Machine-learning estimates, not calculations

| Formula | Symmetry | Case | Theory | Result |
|---|---|---|---|---|
| wurtzite GaN | P63mc | Mg on Ga's site next to interstitial Mn | surrogate HSE06 | binding energy Eb (> 0 is attractive) for Mg_{Ga}′ + Mnᵢ× ⇌ (Mg_{Ga}-Mnᵢ)′ 0.35 eV |
| monoclinic hafnium oxide | - | nearest-neighbor Mg_{Hf}–Si_{O} pair | ML-HSE06 | binding energy Eb (> 0 is attractive) for EF at the CBM -0.76 eV |
| rock-salt magnesium oxide | - | nearest-neighbor Ga_{Mg}–Crᵢ pair | surrogate HSE06 | binding energy Eb (> 0 is attractive) for EF at the CBM 0.93 eV |
| beta-silicon nitride | #176 | nearest-neighbor P_{Si}–Zr_{Si} pair | ML-estimated HSE06 | binding energy Eb (> 0 is attractive) for EF at the VBM 0.28 eV |
| α-alumina | - | nearest-neighbor Cd_{Al}–Mo_{Al} pair | ML-HSE06 | binding energy Eb (> 0 is attractive) for EF at midgap 0.59 eV |
| diamond cubic Si | Fd-3m | interstitial Cr next to interstitial H | ML-predicted HSE06 | binding energy Eb (> 0 is attractive) for neutral defects 2.1 eV |
| alpha-quartz silica | - | nearest-neighbor F_{O}–S_{O} pair | ML-HSE06 | binding energy Eb (> 0 is attractive) for F_{O}′ + S_{O}× ⇌ (F_{O}-S_{O})′ 0.72 eV |
| CuAu-I ordered InGaAs2 | P-4m2 | Cd on In's site next to interstitial N, an ordered alloy | estimated HSE06 | binding energy Eb (> 0 is attractive) for Cd_{In}′ + Nᵢ• ⇌ (Cd_{In}-Nᵢ)× 0.59 eV |
| c-indium oxide | - | nearest-neighbor Ni_{In}–Zn_{In} pair | estimated HSE06 | binding energy Eb (> 0 is attractive) for neutral defects 0.76 eV |
| monoclinic gallium oxide | - | nearest-neighbor Hf_{Ga}–Se_{O} pair | estimated HSE06 | binding energy Eb (> 0 is attractive) for Hf_{Ga}• + Se_{O}•• ⇌ (Hf_{Ga}-Se_{O})••• -0.99 eV |
| germanium-I | - | nearest-neighbor Pd_{Ge}–S_{Ge} pair | ML-estimated HSE06 | binding energy Eb (> 0 is attractive) for neutral defects 1.6 eV |
| 4H-silicon carbide | #186 | nearest-neighbor Sn_{C}–Cᵢ pair | ML-HSE06 | binding energy Eb (> 0 is attractive) for Sn_{C}• + Cᵢ•• ⇌ (Sn_{C}-Cᵢ)••• 1.02 eV |
| cubic gallium phosphide | - | nearest-neighbor Be_{Ga}–N_{P} pair | estimated HSE06 | binding energy Eb (> 0 is attractive) for Be_{Ga}′ + N_{P}× ⇌ (Be_{Ga}-N_{P})′ 0.06 eV |
| zinc-blende indium phosphide | #216 | nearest-neighbor Va_{P}–Cᵢ pair | surrogate HSE06 | binding energy Eb (> 0 is attractive) for Va_{P}′ + Cᵢ× ⇌ (Va_{P}-Cᵢ)′ 1.98 eV |
| wurtzite ZnO | P63mc | Al on Zn's site next to Nb on Zn's site | surrogate HSE06 | binding energy Eb (> 0 is attractive) for neutral defects -0.5 eV |
| zinc-blende gallium arsenide | #216 | nearest-neighbor Lu_{Ga}–Naᵢ pair | ML-predicted HSE06 | binding energy Eb (> 0 is attractive) for neutral defects 0.1 eV |
| anatase TiO2 | I41/amd | Nb on Ti's site next to Sc on Ti's site | surrogate HSE06 | binding energy Eb (> 0 is attractive) for Nb_{Ti}• + Sc_{Ti}• ⇌ (Nb_{Ti}-Sc_{Ti})•• -0.01 eV |
| antiferrodistortive strontium titanate | - | nearest-neighbor Beᵢ–Fᵢ pair | ML-predicted HSE06 | binding energy Eb (> 0 is attractive) for EF at the CBM 0.26 eV |
| rhombohedral perovskite lanthanum aluminate | - | nearest-neighbor Fe_{Al}–Va_{La} pair | surrogate HSE06 | binding energy Eb (> 0 is attractive) for Fe_{Al}• + Va_{La}′ ⇌ (Fe_{Al}-Va_{La})× 0.81 eV |
| 2H-molybdenum disulfide | - | nearest-neighbor Feᵢ–Moᵢ pair | ML-predicted HSE06 | binding energy Eb (> 0 is attractive) for EF at the VBM -0.86 eV |
| monoclinic zirconia | #14 | nearest-neighbor Al_{Zr}–Re_{Zr} pair | ML-HSE06 | binding energy Eb (> 0 is attractive) for Al_{Zr}′ + Re_{Zr}× ⇌ (Al_{Zr}-Re_{Zr})′ 0.11 eV |
| zirconium silicate (ZrSiO₄) | #141 | nearest-neighbor Ga_{Zr}–Va_{Zr} pair | ML-HSE06 | binding energy Eb (> 0 is attractive) for Ga_{Zr}′ + Va_{Zr}′′ ⇌ (Ga_{Zr}-Va_{Zr})′′′ -0.05 eV |
| wurtzite AlN | P63mc | Ga on N's site next to interstitial Ni | ML-predicted HSE06 | binding energy Eb (> 0 is attractive) for Ga_{N}•••• + Niᵢ•• ⇌ (Ga_{N}-Niᵢ)•••••• -2.01 eV |
| zinc-blende ZnS | #216 | nearest-neighbor Hf_{Zn}–P_{S} pair | ML-HSE06 | binding energy Eb (> 0 is attractive) for neutral defects 2.7 eV |
| alpha-quartz germanium dioxide | #152 | nearest-neighbor Al_{Ge}–Ca_{Ge} pair | surrogate HSE06 | binding energy Eb (> 0 is attractive) for Al_{Ge}× + Ca_{Ge}× ⇌ (Al_{Ge}-Ca_{Ge})× 1.51 eV |